Estimates from a network trained on simulations.

At the ML-r2SCAN meta-GGA level, Sr5Na6O12 in P2/c shows a hydrostatic bulk modulus of 66 GPa.
According to ML-r2SCAN meta-GGA, Al3PtAu2 in P4/mmm has a hydrostatic bulk modulus of 150 GPa.
According to ML-r2SCAN meta-GGA, SrLi11MoRh5 in P1 has a hydrostatic bulk modulus of 50 GPa.
At the ML-r2SCAN meta-GGA level, SrNb4O6 in P4/mmm shows a hydrostatic bulk modulus of 201 GPa.